Estimates for ideal, clean interfaces

## Mg(0001) on SnO2-ended BaSnO3(001) (cubic perovskite structure)
ML-predicted r2SCAN+rVV10 results
remark: this method failed a lab check: a work of adhesion's change between two substrates
ideal work of separation: 2 J m-2

## Pnma TiSi(001) on Pnma ThS2(001)
ML-predicted r2SCAN+rVV10 results
remark: this method failed a lab check: work of separation
ideal work of separation: 1.3 J m-2

## F-43m GaAs(110) on I41/a BaMoO4(001)
ML-predicted r2SCAN+rVV10 results
ideal work of separation: 0.6 J m-2

## Ti5Si3(10-10) [P63/mcm]/CuGaS2(110) [I-42d] interface
ML-predicted r2SCAN+rVV10 results
remark: this method failed a lab check: work of separation
ideal work of separation: 2.8 J m-2

## Os(10-10) [P63/mmc]/ZrB12(100) [Fm-3m] interface
ML-predicted r2SCAN+rVV10 results
ideal work of separation: 4.6 J m-2

## La2BiO2(103) [I4/mmm]/ZrRh3(110) [Pm-3m] interface
ML-predicted r2SCAN+rVV10 results
ideal work of separation: 2.2 J m-2

## Ru(0001) [P63/mmc]/RbLaS2(0001) [R-3m] interface
ML-predicted r2SCAN+rVV10 results
remark: this method failed a lab check: work of separation
ideal work of separation: 0.4 J m-2

## Cu(100) [Fm-3m]/ZrSe3(101) [P21/m] interface
ML-predicted r2SCAN+rVV10 results
remark: this method failed a lab check: work of separation
ideal work of separation: 1.4 J m-2

## Sr(111) on BeO(11−20) (wurtzite type)
ML-predicted r2SCAN+rVV10 results
remark: this method failed a lab check: a work of adhesion's change between two substrates
ideal work of separation: 0.4 J m-2

## Fm-3m ZrN(100) on Im-3m Ta(111)
ML-predicted r2SCAN+rVV10 results
ideal work of separation: 3.3 J m-2

## HfO2(100) [Pca21]/TlAgTe(100) [Pnma] interface
ML-predicted r2SCAN+rVV10 results
ideal work of separation: 0.4 J m-2

## MnF2(110) [P42/mnm]/ScPtSb(110) [F-43m] interface
ML-predicted r2SCAN+rVV10 results
ideal work of separation: 1 J m-2

## AlF3(10-14) [R-3c]/TlBr(110) [Pm-3m] interface
ML-predicted r2SCAN+rVV10 results
ideal work of separation: 0.5 J m-2

## Ta3B2(110) [P4/mbm]/CaBr2(010) [Pnnm] interface
ML-predicted r2SCAN+rVV10 results
remark: this method failed a lab check: work of separation
ideal work of separation: 0.9 J m-2

## Pm-3m TiIr3(110) on Fm-3m Au(111)
ML-predicted r2SCAN+rVV10 results
ideal work of separation: 3.2 J m-2

## ZrTe(10-11) [P-6m2]/ThTe(100) [Pm-3m] interface
ML-predicted r2SCAN+rVV10 results
ideal work of separation: 2.5 J m-2